Estimated by a model fitted to DFT

surrogate HSE06 run on α-Al2O3, complex of a Cu_i interstitial and a nickel atom at an interstitial site (remark: shallow levels aren't counted) finished: ε(+5/+4) − E_V = 0.35 eV
ML-estimated HSE06 run on alpha-GaN, substitutional Sn on the Ga sublattice next to a N_i interstitial (remark: shallow levels aren't counted) finished: +1/0 level, VBM-referenced = 1.79 eV
estimated HSE06 run on 4H-SiC [P63mc], 1NN complex of Pt on the C sublattice with Na at a site normally held by C (remark: shallow levels aren't counted) finished: ε(-1/-2) above the valence band maximum = 2.64 eV
ML-estimated HSE06 run on h-BN [P63/mmc], nearest-neighbor pair of Ca on the B site and an As atom occupying a B site (remark: shallow levels aren't counted) finished: transition level above valence band (+2/+1) = 0.67 eV